Neural-network predictions for materials that may not exist (not first-principles results):

[ML-HSE06 + spin-orbit coupling] GaAs0.6875Sb0.3125/Zn0.9375Mg0.0625Te on GaSb(001) (remark: this method failed a lab check): CBO (Zn₀.₉₃₇₅Mg₀.₀₆₂₅Te − GaAs₀.₆₈₇₅Sb₀.₃₁₂₅) = 1.2 eV
[ML-HSE06 + spin-orbit coupling] In0.0625Ga0.9375As0.75Sb0.25/Al0.75Ga0.25Sb on GaSb(001) (remark: this method failed a lab check): CBO (Al₀.₇₅Ga₀.₂₅Sb − In₀.₀₆₂₅Ga₀.₉₃₇₅As₀.₇₅Sb₀.₂₅) = 1.1 eV
[ML-HSE06 + spin-orbit coupling] junction between InAs₀.₆₂₅P₀.₃₇₅ and In₀.₁₂₅Al₀.₈₇₅As on a (001) In₀.₂₅Al₀.₇₅As substrate (remark: this method failed a lab check): CBO (In₀.₁₂₅Al₀.₈₇₅As − InAs₀.₆₂₅P₀.₃₇₅) = 0.7 eV
[ML-HSE06 + spin-orbit coupling] junction between Si₀.₅₉₃₇₅Ge₀.₄₀₆₂₅ and Si₀.₄₃₇₅Ge₀.₅₆₂₅ on a (001) Ge₀.₉Sn₀.₁ substrate (remark: this method failed a lab check): CBO (Si₀.₄₃₇₅Ge₀.₅₆₂₅ − Si₀.₅₉₃₇₅Ge₀.₄₀₆₂₅) = 0.1 eV
[ML-HSE06 + spin-orbit coupling] junction between In₀.₈₁₂₅Al₀.₁₈₇₅As₀.₅P₀.₅ and GaAs on a (001) GaAs substrate (remark: this method failed a lab check): CBO (GaAs − In₀.₈₁₂₅Al₀.₁₈₇₅As₀.₅P₀.₅) = 0.1 eV
[ML-HSE06 + spin-orbit coupling] junction between Al₀.₇₅Ga₀.₂₅As and In₀.₇₅Ga₀.₂₅P on a (001) GaAs substrate (remark: this method failed a lab check): CBO (In₀.₇₅Ga₀.₂₅P − Al₀.₇₅Ga₀.₂₅As) = -0.3 eV
[ML-HSE06 + spin-orbit coupling] junction between In₀.₈₇₅Al₀.₁₂₅P and Hg₀.₁₈₇₅Zn₀.₀₆₂₅Cd₀.₃₁₂₅Mg₀.₄₃₇₅S₀.₇₅Se₀.₂₅ on a (001) InP substrate (remark: this method failed a lab check): CBO (Hg₀.₁₈₇₅Zn₀.₀₆₂₅Cd₀.₃₁₂₅Mg₀.₄₃₇₅S₀.₇₅Se₀.₂₅ − In₀.₈₇₅Al₀.₁₂₅P) = -0.2 eV
[ML-HSE06 + spin-orbit coupling] In0.875Al0.125P/Zn0.5625Mg0.4375Se on Zn0.4375Cd0.5625Se(001) (remark: this method failed a lab check): CBO (Zn₀.₅₆₂₅Mg₀.₄₃₇₅Se − In₀.₈₇₅Al₀.₁₂₅P) = 0.3 eV
[ML-HSE06 + spin-orbit coupling] junction between In₀.₁₈₇₅Ga₀.₈₁₂₅P and In₀.₁₂₅Al₀.₅₆₂₅Ga₀.₃₁₂₅P on a (001) GaAs substrate (remark: this method failed a lab check): CBO (In₀.₁₂₅Al₀.₅₆₂₅Ga₀.₃₁₂₅P − In₀.₁₈₇₅Ga₀.₈₁₂₅P) = -0.2 eV
[ML-HSE06 + spin-orbit coupling] junction between In₀.₇₅Ga₀.₂₅P and Zn₀.₆₂₅Cd₀.₃₇₅Se on a (001) InP substrate (remark: this method failed a lab check): CBO (Zn₀.₆₂₅Cd₀.₃₇₅Se − In₀.₇₅Ga₀.₂₅P) = 0.0 eV
[ML-HSE06 + spin-orbit coupling] junction between Al₀.₀₆₂₅Ga₀.₉₃₇₅N and In₀.₀₆₂₅Al₀.₇₅Ga₀.₁₈₇₅N on a (10−10) ZnO substrate (remark: this method failed a lab check): CBO (In₀.₀₆₂₅Al₀.₇₅Ga₀.₁₈₇₅N − Al₀.₀₆₂₅Ga₀.₉₃₇₅N) = 0.5 eV
[ML-HSE06 + spin-orbit coupling] junction between In₀.₃₁₂₅Ga₀.₆₈₇₅P and Cd₀.₁₂₅Mg₀.₈₇₅Se on a (001) ZnTe substrate (remark: this method failed a lab check): CBO (Cd₀.₁₂₅Mg₀.₈₇₅Se − In₀.₃₁₂₅Ga₀.₆₈₇₅P) = 0.5 eV